Estimates, from a fitted model

For each compound: ML-estimated second-order elastic constant C12 [GPa]; ML-estimated volume per atom [Å³]; ML-estimated thermal conductivity k [W/(m K)]
NaCaF3: 28.8, 13.81, 3.7
Fe-Mn compound Fe0.93Mn0.07: 115, 11.97, 42
Fe-Co-Pd compound FeCoPd: 132, 12.83, 72
Sb5.84Te1.16Mo3: 74, 22.5, 3.8
Ca-Mn-Sn compound Ca5MnSn3: 24.2, 28.7, 1.4
Eu3BeSe4: 19.5, 26.1, 1.6
ClPd3: 103, 16.35, 23
ErOF: 104, 12.77, 5.3
ZnGa4CdC2O12: 118, 10.64, 2.4
K0.95Ag0.05LiSO4: 28.9, 14.23, 1.5
cubic V-Co-Ni compound VCoNi [Fm-3m]: 178, 11.54, 28
TbCrSO6: 75, 12.20, 3.3
Ir-Re compound Ir0.1Re0.9: 260, 14.58, 37
Au3Kr2: 44.3, 22.7, 16
rubidium germanide RbGe13: 35.1, 22.8, 12
cubic beryllium antimonide Be3Sb7 [Im-3m]: 33.7, 24.5, 7.6